Task: estimate the ML-r²SCAN result for the (110) surface of Na4WO5 (P-1).
Answer: E_vac − E_VBM 4.68 eV

Q: What does ML-r²SCAN give for C22H18Br4O4 (C2/m)?
A: The effective hole mass is 5.7 mₑ.

Task: estimate the ML-DD-RSH-CAM result for aluminum on the zirconium site in Lu4O12Zr3 (P-1) (remark: further charges may be stable).
Answer: (+/0) defect level above the top of the valence band 1.94 eV

Task: estimate the ML-r2SCAN+rVV10 result for amorphous tellurium bismuth germanium lanthanum oxide (Bi/(Te+Bi+Ge+La) = 0.24, Ge/(Te+Bi+Ge+La) = 0.1, La/(Te+Bi+Ge+La) = 0.09) (remark: a learned potential made the glass).
Answer: formation energy -1.46 eV per atom

Task: estimate the ML-r2SCAN+rVV10 result for CoNi (Pmmn).
Answer: average linear thermal expansion coefficient at room temperature 11.5 10⁻⁶/K

Q: What does ML-DD-RSH-CAM give for a carbon vacancy in AgC8N16Na15 (Cm) (remark: further charges may be stable)?
A: The (+/0) defect level above the top of the valence band is 2.72 eV.

Q: What does ML-HSE06 on a learned potential's paths give for V_Cs migration in Cs4Pb9 (P21/c) (path: the easiest)?
A: The migration energy is 0.43 eV.

Task: estimate the ML-r2SCAN+rVV10 result for (HfO2)0.67(ZnO)0.33 glass (remark: a learned potential made the glass).
Answer: density ρ 8.57 g/cm3